Crystal; Symmetry; System; Functional; Remark; Result
HgMgS (Hg fraction 0.3125)–gallium arsenide heterointerface, coherently strained to (001)-oriented Si₀.₅₉Ge₀.₄₁; -; -; ML-HSE06 + SOC; this method failed a lab check; band offset CBM(GaAs) − CBM(Hg₀.₃₁₂₅Mg₀.₆₈₇₅S) 0.40 eV
CaAgSb; Pnma; Sb-site Si; ML-r²SCAN with HSE06 band edges; further charges may be stable; (0/-) acceptor level above the valence band 0.00 eV
ScPt₂Zr; P4/mmm; -; ML-PBEsol + SOC; -; electrical resistivity at 300 K 21.9 uOhm cm
amorphous Ta69Si31 oxynitride with 50% N; -; -; ML-r²SCAN+rVV10; a learned potential made the glass; Young's modulus 137 GPa
Ta₀.₇Y₀.₃O₂.₂/Ga₂AsSb heterojunction; -; -; ML-r²SCAN with hybrid band edges; "a learned potential made the glass; this method failed a lab check"; conduction band discontinuity (Ta₀.₇Y₀.₃O₂.₂ minus Ga₂AsSb) 1.87 eV
MgTe (magnesium telluride); F-43m; Te-site Cr; ML-r²SCAN+rVV10 with HSE06 band edges; further charges may be stable; (0/-) acceptor level above the valence band 1.84 eV
LaPt₂/aluminum antimonide (001) Schottky junction; -; -; ML-r²SCAN; -; interface energy E_int 0.00 J/m2
V₆CrRu₅; Immm; -; ML-r²SCAN; -; free-carrier plasma frequency 4.26 eV
dimolybdenum carbide/SiGe(110) Schottky junction; -; -; ML-r²SCAN; -; interface energy E_int 1.36 J/m2
Sc₂Fe₃Sn; P6₃/mmc; Fe_Sn–Sn_Fe double antisite, charge: 0; ML-r²SCAN; -; formation energy of a pair of neighbouring anti-site defects 1.34 eV
film of antimony trisulfide (100) [Pnma] on Cd₂GeAs₄(100) [Pnma]; -; -; ML-r²SCAN+rVV10 with HSE06 band edges; -; band offset VBM(Sb₂S₃) − VBM(Cd₂GeAs₄) -1.11 eV
R-3 Mo3Te4(11-20) on Fm-3m LaN(100); -; -; ML-r²SCAN+rVV10 with HSE06 band edges; this method failed a lab check; n-SBH 0.18 eV
Rh₂SiGa₉; P4/mmm; -; ML-r²SCAN; -; formation enthalpy -0.19 eV per atom
As2Se3; C2/m; Se on As's site; ML-DD-RSH-CAM; further charges may be stable; (+/0) donor level above the valence band 0.43 eV
Pd₂CrH₆; P-1; -; ML-r²SCAN+rVV10; -; bulk modulus B 68 GPa
NaZrAs2S6; P-1; (011) surface; an ML model of the study of adsorption in HSE06+D4 (starting from r²SCAN+rVV10's structures); -; ΔE_ads(CO) at the HSE06-D4 level -0.33 eV